These calculated values have been blurred a little, so none is exact.

The approximate r²SCAN+rVV10 with HSE06 band edges data give the electron barrier for a film of Ta(100) on Ba2ZnBi2(010) (remark: this method failed a lab check: a barrier's change between two metals on one substrate) as about -0.12 eV.
Evaluating the shift of the band offsets (In0.25Ga0.75As less GaAs) for N in place of As at the interface of In0.25Ga0.75As on GaAs(001) (1.56×10¹⁴ per cm²) with approximate r²SCAN gives 0.02 eV.
The predicted partition energy (inside Si0.75Ge0.25 less inside Si) for interstitial Na at the Si0.75Ge0.25/Si(110) interface (1.19×10¹⁴ per cm²) (remark: the alloy is an ordered stand-in), using approximate HSE06, is about -0.3 eV.
The electron barrier obtained with approximate r²SCAN+rVV10 with HSE06 band edges for Al(001) on a corundum-structured Al2O3(11−20) substrate is 2.8 eV.
When diffusion of the Mg_Au-V_Au complex in fcc gold (Fm-3m, no. 225) is treated with approximate r²SCAN, the vacancy formation energy is 0.27 eV.
Going by approximate HSE06, the transition level below conduction band (-2/-4) for Ga on Hf's site next to Ta on Hf's site in HfZrO4 (Pc, an ordered alloy) (remark: some electrons of Ga_Hf–Ta_Hf(-4) may be the host's own; the host may rearrange around Ga_Hf–Ta_Hf(-4)) should be about 0.7 eV.
With exchange and correlation described by approximate r²SCAN, the top of the highest hop in which the guest moves for diffusion of the Cl_O-V_O complex in corundum alumina (R-3c, no. 167, triply positive) is 1.53 eV.
Approximate r²SCAN+rVV10 with HSE06 band edges puts the conduction offset (film less substrate) for HfO2(010) [Pbca] covered by triclinic HfZrO4(001) [baddeleyite (001)] at about -0.12 eV.
Property: free energy of segregation to grain boundaries; system: Al in Cu at 850 K; approximate r²SCAN value: about -0.11 eV.
The short answer is that the approximate HSE06 binding energy (positive if they attract) (between neutral defects) for Al on Si's site next to La on Zr's site in ZrSiO4 (I41/amd) is 0.45 eV.
This section concerns NiGa in contact with Si(001) (remark: this method failed its lab check), whose electron barrier in approximate r²SCAN with HSE06 band edges is 0.10 eV.
In approximate r²SCAN, the unrelaxed work of separation associated with HfMo on amorphous ZrO2 (remark: a learned potential made the glass) is about 3.90 J/m².
